Predictions of a model fitted to DFT for known or invented materials.

At the ML-hybrid DFT (HSE06) level, Ca3NbAs3O13 (space group P-1) shows a predicted bandgap of 4.86 eV.

According to ML-hybrid DFT (HSE06), C23H32O6 (space group P1) has a predicted bandgap of 4.98 eV.